Machine-learning estimates, not calculations

With ML-estimated r²SCAN+rVV10, we obtain for P63/mmc Pr(0001) on P-3m1 SrMg2Bi2(0001) (remark: this method failed a lab check: work of separation) a W_sep of 1.45 J/m^2.
Calculations on a film of Fm-3m CaF2 (111) on Fm-3m CdO (100) with ML-estimated r²SCAN+rVV10 yield a W_sep of 0.65 J/m^2.
With ML-estimated r²SCAN+rVV10, we obtain for Ca (111) on Ti-ended Ti2GaC (0001) (remark: this method has passed no lab check, and failed one on pairs that react) a W_sep of 2.13 J/m^2.
Calculations on Pa-3 PdAs2(100) on Pm-3m RuAl(100) with ML-estimated r²SCAN+rVV10 yield a W_sep of 4.26 J/m^2.
Calculations on a film of Fm-3m Au (111) on I4/mmm Bi2O2Se (101) with ML-estimated r²SCAN+rVV10 (remark: this method failed a lab check: work of separation) yield a W_sep of 0.7 J/m^2.
Calculations on a film of Fm-3m CaSe (100) on P212121 GeF2 (100) with ML-estimated r²SCAN+rVV10 yield a W_sep of 0.55 J/m^2.
Calculations on a film of I4/mcm Co2B (101) on Fm-3m Pt (100) with ML-estimated r²SCAN+rVV10 yield a W_sep of 4.71 J/m^2.
With ML-estimated r²SCAN+rVV10, we obtain for a film of P63mc MoN (10-10) on P21/m ZrTe3 (001) a W_sep of 0.81 J/m^2.
With ML-estimated r²SCAN+rVV10, we obtain for a film of Pnnm CrB4 (101) on Fd-3m YIr2 (100) a W_sep of 4.11 J/m^2.
With ML-estimated r²SCAN+rVV10, we obtain for Fd-3m ScNi2(111) on Pm-3m ScPd3(111) a W_sep of 3.75 J/m^2.
With ML-estimated r²SCAN+rVV10, we obtain for a film of P63/mmc Tc (10-11) on P63/mmc Co (10-10) a W_sep of 4.99 J/m^2.
Calculations on P-31m Ta2N(0001) on Fm-3m BaS(100) with ML-estimated r²SCAN+rVV10 (remark: this method failed a lab check: work of separation) yield a W_sep of 1.61 J/m^2.